Predictions of a model fitted to DFT for materials that may not exist (not simulated directly).

Ti3Cu6GeS12O2 [Pmm2]; ML-r2SCAN+U; min(E_non-FM) − EFM: -4 meV per magnetic atom
cubic Pd₂HfGe [Fm3̄m], (110) face; ML-r2SCAN; azimuthally averaged tensile surface stress: 3.13 N/m
Li2MgSiO4 [Pmn21]; ML-r2SCAN; maximum polar LO phonon wavenumber: 1022 1/cm
orthorhombic Al₅Cr₂Fe₂O₁₄ [Imm2]; ML-r2SCAN+U; CB1–CB2 separation within the CBM spin channel: 0.05 eV
tetragonal Mo₃ZrO [P4/mmm]; ML-r2SCAN+rVV10; Fermi-level spin polarization magnitude: 1.6 %
rhombohedral gallium(III) sulfide (Ga₂S₃) [R3̄c], at 300 K; ML-r2SCAN; lattice thermal conductivity along [001]: 3.05 W m-1 K-1
rhombohedral Mg₂Pd₂In [R3̄m]; ML-r2SCAN; density of states at the Fermi level: 0.340 per eV per atom
NiBBi [Pc]; ML-r2SCAN+rVV10; density of states at the Fermi level: 0.335 per eV per atom
orthorhombic CuMo₆RhC₈ [Ima2], neutral Va_C, C-rich; ML-r2SCAN; variation of the total magnetic moment: 0.00 μ_B
orthorhombic Pt₆Au₅Si [Cmmm]; ML-r2SCAN; reflectivity at 650 nm: 62.7 %
orthorhombic BiY₂NbO₈ [Cmmm]; ML-r2SCAN; effective mass of the hole polaron: 4.5 m₀
rhombohedral Bi₁₂Fe₁₉RhO₄₈ [R3̄]; ML-r2SCANh; predicted band gap with SOC: 2.20 eV
orthorhombic Zr₂Mn₅InCo₆Ni₁₀ [Immm]; ML-r2SCAN; fractional change in magnetic moment per fractional change in volume: 0.66
cubic Al₃SiCN₃ [Fm3̄m], at 300 K; ML-r2SCAN; heat-capacity-weighted relative anharmonic linewidth (% of phonon frequency): 0.62
orthorhombic Ca₃Ti₂O₇ [Pbcn]; ML-r2SCAN+SOC; spin-orbit-induced spin splitting in the conduction band: 0.0 meV
Nb4H6Mn2O6 [P21/c]; ML-r2SCAN+U+rVV10; F_vib(100 K): 122.8 meV per atom